a-SiO2-MgO-Y2O3 (molar ratio 54.1:37.8:8.1)
functional: ML-r²SCAN with HSE06's shift
remark: a learned potential made the glass; this method failed a lab check
predicted Tauc gap: 6.27 eV

a-ZrO2-BaO-TiO2 (molar ratio 42:35:23)
functional: ML-r²SCAN with HSE06's shift
remark: a learned potential made the glass; this method failed a lab check
predicted Tauc gap: 4.76 eV

amorphous Ge19Sb19Se62
functional: ML-r²SCAN with HSE06's shift
remark: a learned potential made the glass; this method failed a lab check
predicted Tauc gap: 1.58 eV

a-WO3-Al2O3-TeO2 (molar ratio 67.8:14.9:17.2)
functional: ML-r²SCAN with HSE06's shift
remark: a learned potential made the glass; this method failed a lab check
predicted Tauc gap: 4.10 eV

amorphous Si24Ge14Sb9Te53
functional: ML-r²SCAN with HSE06's shift
remark: a learned potential made the glass; this method failed a lab check
predicted Tauc gap: 0.84 eV

amorphous Hf42W32Ti13Al13 oxide
functional: ML-r²SCAN with HSE06's shift
remark: a learned potential made the glass; this method failed a lab check
predicted Tauc gap: 4.15 eV

Mg80Zr20 amorphous alloy
functional: ML-r²SCAN with HSE06's shift
remark: a learned potential made the glass; this method failed a lab check
predicted Tauc gap: 2.35 eV

amorphous Lu49La37Si14 oxynitride with 42% N
functional: ML-r²SCAN with HSE06's shift
remark: a learned potential made the glass; this method failed a lab check
predicted Tauc gap: 3.27 eV

a-HfO2-SiO2-WO3 (molar ratio 55:31:14)
functional: ML-r²SCAN with HSE06's shift
remark: a learned potential made the glass; this method failed a lab check
predicted Tauc gap: 4.42 eV

a-Se48Ge32Ga20
functional: ML-r²SCAN with HSE06's shift
remark: a learned potential made the glass; this method failed a lab check
predicted Tauc gap: 0.91 eV

a-MgO-Al2O3-Nb2O5 (molar ratio 82.4:9.4:8.2)
functional: ML-r²SCAN with HSE06's shift
remark: a learned potential made the glass; this method failed a lab check
predicted Tauc gap: 4.57 eV

a-Te52Sb24Ge14Ga10
functional: ML-r²SCAN with HSE06's shift
remark: a learned potential made the glass; this method failed a lab check
predicted Tauc gap: 0.59 eV